Neural-network predictions for materials that may not exist.

According to ML-HSE06 with spin–orbit coupling, the ZnTe/Al0.25Ga0.75As0.875Sb0.125 heterojunction on InP(001) (remark: this method failed a lab check) has a ΔE_v (ZnTe relative to Al0.25Ga0.75As0.875Sb0.125) of -0.05 eV.
According to ML-r²SCAN+rVV10, C10H9ClN2O in #2 has an effective mass of electrons of 5.9 m₀.